Within ML-r²SCAN, trigonal Sc₁₃Sn₅ intermetallic (#164) is found to have an elastic stiffness constant C33 of 144 GPa.

monoclinic lutetium tin oxide LuSnO₃ (#9) was studied in ML-r2SCAN+U, where its elastic stiffness constant C33 equals 193 GPa.

Within ML-r2SCAN+U, rhombohedral nickel oxide Ni₈O₁₃ (#148) is found to have an elastic stiffness constant C33 of 230 GPa.

triclinic MgCrP₂O₇ (#2) was studied in ML-r2SCAN+U, where its elastic stiffness constant C33 equals 149 GPa.

Within ML-r2SCAN+rVV10, BiUTe (P4/nmm) is found to have an elastic stiffness constant C33 of 99 GPa.

orthorhombic iron cobalt antimonide Fe₃CoSb (#63) was studied in ML-r²SCAN, where its elastic stiffness constant C33 equals 242 GPa.

Zr2TaSe6 (C2/m) was studied in ML-r2SCAN+rVV10, where its elastic stiffness constant C33 equals 87 GPa.

hexagonal Zr₂AuZn₁₆ intermetallic (#173) was studied in ML-r²SCAN, where its elastic stiffness constant C33 equals 191 GPa.